Estimates, from a fitted model

For each compound: ML-estimated fundamental gap [eV]; ML-estimated indentation hardness [GPa]
Cs4CdIn2Cl12: 4.5 1.03
KNa$_{0.05}$Li$_{0.95}$Se: 3.3 0.94
Zn$_{0.48}$Co$_{2.52}$O$_4$: 1.7 13.0
Ni1 Se6 Sr2 W1: 0.68 2.48
NaBe$_{1.9}$Co$_{0.1}$BO$_3$F$_2$: 5.0 6.1
tetragonal Mg1 N2 Sr2 (I4/mmm, No. 139): 1.6 4.76
Cd$_{0.9}$Mg$_{0.1}$In$_{30}$Te$_{46}$: 1.0 1.64
Cd1 Cs2 O4 Sn1: 3.3 2.71